amorphous Ga<sub>0.82</sub>In<sub>0.18</sub>O<sub>1.5</sub> by ML-r²SCAN+rVV10 (remark: a learned potential made the glass) => formation energy per atom -1.96 eV/atom
C<sub>5</sub>Co<sub>74</sub>Hf<sub>6</sub>Si<sub>15</sub> glass by ML-DFT-r2SCAN (remark: a learned potential made the glass) => formation energy per atom -0.04 eV/atom
amorphous Ge<sub>42</sub>Se<sub>22</sub>Te<sub>16</sub>W<sub>20</sub> by ML-r²SCAN+rVV10 (remark: a learned potential made the glass) => formation energy per atom -0.03 eV/atom
amorphous Zr<sub>0.67</sub>Y<sub>0.24</sub>Ti<sub>0.09</sub>O<sub>1.88</sub> by ML-r²SCAN+rVV10 (remark: a learned potential made the glass) => formation energy per atom -3.70 eV/atom